# ML estimates for materials that may not exist

- LaInAg2O4 (space group C2), In on Ag's site: ML-DFT-HSE06 (remark: further charges may be stable) (+/0) CTL above the VBM 1.56 eV
- LiMnP (space group R-3m), interstitial Li: ML-DD-RSH-CAM (remark: further charges may be stable) (+/0) CTL above the VBM 1.67 eV